Surrogate-model predictions

Task: estimate the ML-estimated hybrid DFT (HSE06) result for the Si-P pair (Si_Al–P_N) in wurtzite AlN (space group P63mc) (remark: shallow levels aren't counted).
Answer: transition level below conduction band (+2/+1) 5.34 eV

Task: estimate the ML-predicted hybrid DFT (HSE06) result for the Cr-Zr pair (Cr_i–Zr_Al) in theta-Al2O3 (space group C2/m).
Answer: binding energy (positive if they attract) (Zr_Al(+1) + Cr_i(+2) → Zr_Al–Cr_i(+3)) -0.98 eV

Task: estimate the ML-hybrid DFT (HSE06) result for the Si-Al pair (Si_O–Al_Zr) in baddeleyite (O2Zr).
Answer: binding energy (positive if they attract) (Fermi level at the conduction band's bottom) 0.45 eV

Task: estimate the ML-hybrid DFT (HSE06) result for the Co-Mg pair (Co_i–Mg_Hf) in ferroelectric orthorhombic HfO2.
Answer: binding energy (positive if they attract) (Mg_Hf(-2) + Co_i(+3) → Mg_Hf–Co_i(+1)) 2.21 eV

Task: estimate the ML-predicted hybrid DFT (HSE06) result for diffusion of interstitial Cr in ordered ferroelectric Hf0.5Zr0.5O2 (q = 0).
Answer: migration barrier 2.1 eV

Q: What does surrogate hybrid DFT (HSE06) give for the Fe-Hf pair (Fe_i–Hf_In) in zincblende InP (space group F-43m)?
A: The binding energy (positive if they attract) (Fermi level at the conduction band's bottom) is 0.14 eV.

Task: estimate the estimated hybrid DFT (HSE06) result for the N-In pair (N_C–In_Si) in beta-CSi.
Answer: binding energy (positive if they attract) (between neutral defects) 3.07 eV

Task: estimate the ML-estimated hybrid DFT (HSE06) result for the O-vacancy pair (O_i–V_Ga) in wurtzite GaN (space group P63mc) (remark: shallow levels aren't counted).
Answer: transition level above valence band (+2/+1) 0.21 eV

Q: What does ML-hybrid DFT (HSE06) give for the F-Be pair (F_O–Be_Si) in α-quartz O2Si?
A: The binding energy (positive if they attract) (Be_Si(0) + F_O(+1) → Be_Si–F_O(+1)) is 1.67 eV.

Task: estimate the ML-DFT (r2SCAN) result for diffusion of interstitial Te in fluorite-type CaF2 (q = 0).
Answer: migration barrier 0.88 eV

Task: estimate the ML-hybrid DFT (HSE06) result for C on Si's site next to interstitial vanadium (V, which isn't a vacancy) in diamond cubic Si (space group Fd-3m) (remark: shallow levels aren't counted).
Answer: transition level below conduction band (+1/0) 0.35 eV

Task: estimate the estimated hybrid DFT (HSE06) result for Sn on Y's site next to a vacancy of O in cubic Y2O3 (space group Ia-3).
Answer: binding energy (positive if they attract) (Sn_Y(-1) + v_O(+1) → Sn_Y–v_O(0)) 1.23 eV

Task: estimate the ML-estimated DFT (r2SCAN) result for diffusion of interstitial Mn in zincblende AsGa (q = +3).
Answer: migration barrier 0.9 eV

Task: estimate the estimated hybrid DFT (HSE06) result for the H-F pair (H_i–F_N) in h-BN (space group P63/mmc) (remark: shallow levels aren't counted).
Answer: transition level above valence band (+1/0) 4.21 eV

Q: What does ML-predicted hybrid DFT (HSE06) give for a pair made of vanadium in an interstitial position and Li in an interstitial position in tetragonal O3SrTi?
A: The binding energy (positive if they attract) (Li_i(+1) + vanadium_i(+1) → Li_i–vanadium_i(+2)) is 0.07 eV.

Task: estimate the ML-predicted hybrid DFT (HSE06) result for the Te-As pair (Te_O–As_O) in bixbyite In2O3 (space group Ia-3) (remark: shallow levels aren't counted).
Answer: transition level above valence band (+7/+5) 0.3 eV